| Crystal | Symmetry | Case | Functional | Remark | Result |
|---|---|---|---|---|---|
| Co₃Pt(0001) surface | P6₃/mmc | - | ML-RPBE | - | energy of adsorption of CO (GGA-RPBE) -1.26 eV |
| LiLuCo₃Ag₃Br₁₆ | P1 | - | ML-DFT-r2SCAN | - | total (electronic + ionic) dielectric constant 8.2 |
| Ag2InGa3 | R-3m | (10-11) surface | ML-DFT-r2SCAN | - | E_vac − E_F 4.19 eV |
| Ni₃Ag deposited on a-Al₂O₃ | - | - | ML-DFT-r2SCAN | a learned potential made the glass; this method failed a lab check | effective work function 4.23 eV |
| amorphous Si₀.₇₂Zr₀.₂₈OxNy (N/(N+O) = 0.18) | - | - | ML-r²SCAN with HSE06's shift | a learned potential made the glass; this method failed a lab check | predicted Tauc gap 4.48 eV |
| MoRh8 | P-1 | - | ML-DFT-r2SCAN | - | bulk elastic modulus 286 GPa |
| K₆CuIn₄S₁₀ | P1̄ | - | ML-DFT-HSE06 | - | predicted E_gap 1.74 eV |
| Sr₁₄Bi₃As₁₂ | R3 | - | ML-r²SCAN+rVV10 | without LO-TO splitting | highest Γ-point phonon frequency 199 1/cm |